Properties predicted by machine learning for materials that may not exist (not first-principles results)

## IrRb3O5 in Cmcm
ML-r2SCAN meta-GGA results
shear modulus G: 15 GPa

## HgMg3S4 in P-43m
ML-r2SCAN0 results
electronic dielectric constant: 4.3

## Ra2HBr2F in P4/nmm
ML-r2SCAN meta-GGA results
formation enthalpy: -2.5 eV atom⁻¹

## glassy Hf0.8Zr0.2O1.556N0.296
ML-r2SCAN with HSE06's shift results
remark: a learned potential made the glass; this method failed a lab check
predicted optical band gap (Tauc): 4.0 eV

## LaSiN2F in Cmcm, F self-interstitial (F_{i})
ML-HSE06 hybrid DFT results
remark: further charges may be stable
transition level ε(0/-1) measured from the VBM: 0.6 eV

## glassy 79.5TiO2·15.7Al2O3·4.8La2O3
ML-r2SCAN+rVV10 results
remark: a learned potential made the glass
formation energy: -3.3 eV atom⁻¹

## interface between Hf3Ge2 and 6H-SiC (000-1)
ML-r2SCAN with HSE06 band edges results
remark: this method failed a lab check
ΦBn: 1.0 eV

## silica with an Al3Ag overlayer
ML-r2SCAN meta-GGA results
remark: a learned potential made the glass
ideal work of separation with unrelaxed surfaces: 0.6 J/m^2

## gold (111) coating on lithium phosphate (110)
ML-r2SCAN+rVV10 with HSE06 band edges results
ΦBn: 5.4 eV

## InZrSb2 in Pnnm
ML-r2SCAN+rVV10 results
remark: without LO-TO splitting
maximum zone-center phonon frequency (no LO-TO splitting): 202 cm⁻¹

## Hf3Mo3As2P in P-62m
ML-r2SCAN meta-GGA results
formation enthalpy: -0.8 eV atom⁻¹

## zirconia with a crystalline CuCr overlayer
ML-r2SCAN meta-GGA results
remark: a learned potential made the glass; this method failed a lab check
metal gate effective work function: 4.0 eV